Estimates for ideal, clean interfaces

| compound | method | remark | result |
|---|---|---|---|
| cubic KZnF₃(100) on hexagonal ZnO(101̄0) | ML-predicted r²SCAN+rVV10 | - | separation work 1.13 J/m² |
| La(001)/BaF₂(110) stack | ML-predicted r²SCAN+rVV10 | this method failed a lab check: a work of adhesion's change between two substrates | ideal work of separation (W_sep) 0.67 J/m² |
| cubic V₃Sb(100) on tetragonal TiAl₃(001) | ML-predicted r²SCAN+rVV10 | - | separation work 3.32 J/m² |
| rutile-type IrO₂(110) on body-centered cubic Mo(110) | ML-predicted r²SCAN+rVV10 | - | separation work 4.4 J/m² |
| β-Mn-type Mo₃Al₂C(100) on tetragonal Sr₄P₂O(001) | ML-predicted r²SCAN+rVV10 | this method failed a lab check: work of separation | separation work 2 J/m² |
| tetragonal CuAl₂(110) on hexagonal Al₅C₃N(0001) | ML-predicted r²SCAN+rVV10 | this method failed a lab check: work of separation | separation work 1.12 J/m² |
| P-3m1 Ag2F(10-10) on Pnma BeAl2O4(100) | ML-predicted r²SCAN+rVV10 | this method failed a lab check: work of separation | separation work 2.38 J/m² |
| P63/mmc Mg(10-10) on R-3m B6O(0001) | ML-predicted r²SCAN+rVV10 | this method failed a lab check: work of separation | separation work 2.4 J/m² |
| Au(111)/SrVO₃(110) stack | ML-predicted r²SCAN+rVV10 | this method has passed no lab check, and failed one on pairs that react | ideal work of separation (W_sep) 0.79 J/m² |
| L12 Ni₃Si(110) on tetragonal AlInAs₂(100) [zincblende (110)] | ML-predicted r²SCAN+rVV10 | this method failed a lab check: work of separation | separation work 3.13 J/m² |
| I41/amd TiO2(112) on I4/mmm BaO2(001) | ML-predicted r²SCAN+rVV10 | - | separation work 0.78 J/m² |
| CuPd(110) on Mo2B(101) (CuAl2 structure) | ML-predicted r²SCAN+rVV10 | this method has passed no lab check, and failed one on pairs that react | ideal work of separation (W_sep) 4.07 J/m² |
| tetragonal Ta₂Si(112) on rhombohedral NiTiO₃(0001) | ML-predicted r²SCAN+rVV10 | this method failed a lab check: work of separation | separation work 2.75 J/m² |
| hexagonal MoN(101̄1) on α-BaCu₂Se₂(100) | ML-predicted r²SCAN+rVV10 | this method failed a lab check: work of separation | separation work 2.25 J/m² |
| tetragonal Pd₄S(100) on rhombohedral RbTbSe₂(101̄4) | ML-predicted r²SCAN+rVV10 | this method failed a lab check: work of separation | separation work 1.29 J/m² |
| tetragonal ZrAl₃(001) on tetragonal TiAlN₂(001) [rock salt (100)] | ML-predicted r²SCAN+rVV10 | - | separation work 3.15 J/m² |